Estimates, from a fitted model

# ML-estimated transverse sound speed [m/s]; ML-estimated formation enthalpy [eV atom⁻¹]
Au2Se3 (gold(III) selenide) (space group P-31c): 1261, 0.00
Pr5Si4Ag4: 2379, -0.59
CrFeB: 4652, -0.33
CoBiAs: 2583, -0.13
Ca2InGeN: 2989, -0.75
Hf6OsSb2 (space group P-62m): 2322, -0.63
Al0.95In0.05: 3032, -0.02
KNaP2O6: 2824, -2.55